These calculated values have been blurred a little, so none is exact.

Entry for a gallium–nitrogen divacancy in wurtzite GaN (P6<sub>3</sub>mc, hexagonal) (remark: a lower state of v_Ga–v_N(+2) may be missing): approximate HSE06 (2+/3+) level relative to the valence band maximum = about -0.08 eV.
For a pair made of a Na-on-Ca substitution and an Y-on-Ca substitution in fluorite CaF<sub>2</sub>, approximate r2SCAN gives the binding energy for (Na<sub>Ca</sub>–Y<sub>Ca</sub>)<sup>•</sup> from Na<sub>Ca</sub><sup>×</sup> + Y<sub>Ca</sub><sup>•</sup> (positive means attraction) as 0.28 eV.
Note that the approximate r2SCAN with hybrid band edges valence band offset (VBO, hole barrier) for amorphous ZrO2 on GaSb (remark: a learned potential made the glass; this method failed its lab check) is about 3.35 eV.
For a pair made of a F-on-O substitution and a Ti-on-Hf substitution in ordered Hf<sub>0.5</sub>Zr<sub>0.5</sub>O<sub>2</sub> (Pc, monoclinic, an ordered alloy), approximate r2SCAN gives the lowest energy found relative to the nearest-neighbour configuration for defects 4.77 Å apart in charge state +1 as about 0.23 eV.
For an interfacial Mg_Ge or Mg_Si defect in the Si<sub>0.75</sub>Ge<sub>0.25</sub>/Si(001) heterostructure (1.69×10¹⁴ per cm²) (remark: the alloy is an ordered stand-in), approximate HSE06 gives the E(impurity in Si<sub>0.75</sub>Ge<sub>0.25</sub>) − E(impurity in Si) as about -0.28 eV.
With approximate dielectric-dependent hybrid+SOC, the conduction band offset (second layer relative to the first layer) for β-Al0.25Ga1.75O3/β-Al1.25In0.25Ga0.5O3 on β-Al0.25Ga1.75O3(010) is about 0.65 eV.
Based on approximate r2SCAN, the ΔE<sub>m</sub> for 3D migration for diffusion of the Zr<sub>Ti</sub>-V<sub>Ti</sub> complex in TiN (Fm-3m, cubic, rock-salt) is estimated at about 4.53 eV.
Estimated (0/+) level's depth below the conduction band minimum for Pt at a substitutional site in diamond cubic Si (approximate HSE06): about 0.6 eV.
The metastable (2+/3+) level's depth below the conduction band minimum for Ba on Hf's site next to C on O's site in monoclinic HfO2 (P21/c), according to approximate HSE06, is about 3.97 eV.
